Estimated by a model fitted to DFT

ML-HSE06 predicts that Re_{i} migration in titania (P4_2/mnm, tetragonal) (rutile, q = +2) has a migration barrier of 2.22 eV. ML-predicted HSE06 predicts that a defect pair of beryllium substituting for silicon and boron substituting for carbon in 3C-carborundum has a pair binding energy ((B_{C}-Be_{Si})⁻ from B_{C}⁰ + Be_{Si}⁻, isolated defects minus complex) of 1.58 eV. ML-HSE06 predicts that a defect pair of strontium substituting for silicon and aluminum substituting for silicon in quartz (silicon dioxide) (P3_221, trigonal) has a pair binding energy ((Al_{Si}-Sr_{Si})⁺ from Al_{Si}⁰ + Sr_{Si}⁺, isolated defects minus complex) of 1.96 eV. estimated HSE06 gives B on Hf's site next to Sn on Hf's site in monoclinic HfO2 (P21/c) a pair binding energy ((B_{Hf}-Sn_{Hf})³⁻ from B_{Hf}⁻ + Sn_{Hf}²⁻, isolated defects minus complex) of 0.54 eV.